- FeCo2Sn3 (space group Pmma), Fe and Sn on each other's sites, charge: 0: ML-r2SCAN formation energy of a pair of neighbouring anti-site defects 1.47 eV
- BaMg2Pb3Se2Te4 (space group P21): ML-r2SCAN+rVV10 isotopically pure average lattice thermal conductivity at room temperature (r2SCAN, BTE) 0.50 W/m-K
- YRh5/AlGaN2(0001) interface: ML-r2SCAN with HSE06 band edges (remark: this method failed a lab check) electron injection barrier 1.97 eV
- Ba3Ta2O8 (space group C2/c): ML-r2SCAN m_e* 1.49 mₑ
- melt-quenched amorphous Al0.53Ge0.47O0.694N0.694: ML-r2SCAN+rVV10 (remark: a learned potential made the glass) ρ 3.98 g/cm³
- Na2O3Sn (space group C2/c), at a temperature of 300 K: ML-r2SCAN isotopically pure lattice thermal conductivity 6.3 W/m-K
- RuPdNb (space group P4/nmm): ML-r2SCAN predicted band gap 0.00 eV
- cubic BaF2(111) covered by cubic BaSnO3(100), coincidence cell 2: ML-r2SCAN+rVV10 with HSE06 band edges hole barrier from the film into the substrate 2.76 eV
- melt-quenched amorphous Sr0.8Si0.2O0.996N0.136: ML-r2SCAN (remark: a learned potential made the glass) predicted electronic band gap taking tail states into account 2.29 eV
- melt-quenched amorphous Ag7Sb51Se42: ML-r2SCAN+rVV10 (remark: a learned potential made the glass) modulus of elasticity in tension 25.5 GPa
- NiAs2 on Cd2SeTe(110): ML-r2SCAN with HSE06 band edges (remark: this method failed a lab check) electron injection barrier 0.15 eV
- trigonal CaMg2N2(0001) covered by orthorhombic CsCuO(110): ML-r2SCAN+rVV10 with HSE06 band edges hole barrier from the film into the substrate -0.47 eV
- amorphous SiO2/HfO2 with an oxide layer of 75% Sr and 25% W: ML-r2SCAN (remark: a learned potential made the glass; this method failed a lab check; the HfO2 is largely crystalline) gate threshold voltage shift -0.915 V
- Al2Ag4Pd2Au9 (space group R-3m): ML-r2SCAN plasma energy 6.24 eV
- Ba3Sr3Ag2Zn (space group P4/mmm): ML-r2SCAN plasma energy 2.81 eV
- RbTl3Bi2Se5 (space group R-3m): ML-r2SCAN ε_s 75